Surrogate-model predictions

monoclinic Ga2O3, Ba_{Ga}-C_{O} pair
functional: ML-estimated HSE06
remark: shallow levels aren't counted
Ec − ε(+1/0): 1.16 eV

monoclinic HfO2 (P21/c, #14), F_{i}-Li_{i} pair
functional: estimated HSE06
remark: shallow levels aren't counted
Ec − ε(0/-2): 0.01 eV